# Properties predicted by machine learning for real and hypothetical materials (not simulated directly)

When amorphous La0.57Si0.28Y0.15O1.64 is calculated with ML-HSE06 (remark: a learned potential made the glass), the estimated gap with tail states is 5.33 eV.
When the Ca impurity in Pd at T = 650 K is calculated with ML-r2SCAN, the free energy of segregation to grain boundaries is -0.55 eV.
When the CdSe0.125S0.875/AlSb heterojunction grown on InP(001) is calculated with ML-HSE06 + SOC (remark: this method failed a lab check), the electron barrier from the first layer into the second is 0.96 eV.
When tetragonal Zn2GeSb (No. 122) is calculated with ML-r2SCAN+rVV10, the formation energy is 0.08 eV/atom.
When an O vacancy defect (VO) in orthorhombic Bi3LuO6 (No. 36) is calculated with ML-DD-RSH-CAM (remark: further charges may be stable), the transition level above valence band (+1/0) is 3.03 eV.
When a dilute Si solute in Co (I-43m) is calculated with ML-r2SCAN, the heat of solution from its element is -1.09 eV.
When monoclinic Sc(SF4)Cl (No. 14) is calculated with ML-r2SCAN and HSE06, the electronic permittivity is 2.59.
We ran ML-r2SCAN on the a-SiO2/a-HfO2 interface with P–Sc oxide interlayer (cation ratio 75:25) (remark: a learned potential made the glass; this method failed a lab check; the HfO2 is largely crystalline) and found that its threshold shift is -0.395 V.